# Learned estimates of DFT results for materials that may not exist (not first-principles results)

When the interface between CuAu(101) and KTaO3(110) is calculated with ML-r2SCAN+rVV10 (remark: this method failed a lab check), the ideal work of separation is 0.7 J/m^2.
We ran ML-r2SCAN+rVV10 on SnTiSe6 (P4/n) and found that its estimated band gap is 0.3 eV.